Surrogate-model predictions

| compound | theory | separation work [J/m^2] |
|---|---|---|
| tetragonal Mo2N (100)/tetragonal CoSn2 (110) stack | ML-predicted r2SCAN+rVV10 | 2.41 |
| cubic CsPbCl3 (110)/orthorhombic CaTiO3 (010) stack | ML-predicted r2SCAN+rVV10 | 0.48 |